Estimated by a model fitted to DFT

SiC, P atom at an interstitial site carrying total charge 0, 3C / estimated r2SCAN / migration barrier: 1.54 eV